These calculated values have been blurred a little, so none is exact

According to approximate DFT-HSE06, a complex of F on the O site and C on the O site in o-HfO₂ (space group Pca2₁, orthorhombic) (remark: the host may rearrange around C_O–F_O(+5); C_O–F_O(+5) may not be converged) has a (4+/5+) thermodynamic transition level below the conduction band edge of 3.42 eV.